formula; space group; theory; remark; result
Rb2TlAl3Br12 (rubidium thallium aluminum bromide); R-3m; ML-r²SCAN; -; electron effective mass m* 1.44 m_e
Pm-3m CoAl(110) on P-3c1 Mg4Nb2O9(0001); -; ML-r2SCAN+rVV10; this method failed a lab check; work of separation 0.66 J m-2